According to ML-r2SCAN meta-GGA, Hf2NbTcMo2 in P4/mbm has a plasma energy of 5.47 eV.
At the ML-r2SCAN meta-GGA level, Mg8NiAu3 in P4/mmm shows a plasma energy of 6.37 eV.
At the ML-r2SCAN meta-GGA level, In3Au2O in Cmcm shows a plasma energy of 4.61 eV.
At the ML-r2SCAN meta-GGA level, Nb6CoOs in Pm-3 shows a plasma energy of 3.29 eV.
At the ML-r2SCAN meta-GGA level, Fe3SnGeAs3 in P3m1 shows a plasma energy of 2.46 eV.
According to ML-r2SCAN+rVV10, LiSr3Tl in Cmcm has a plasma energy of 2.21 eV.
According to ML-r2SCAN meta-GGA, Bi2ZrF11 in Ibam has a plasma energy of 1.10 eV.
At the ML-r2SCAN meta-GGA level, Sc4P2SeS in P-4m2 shows a plasma energy of 4.28 eV.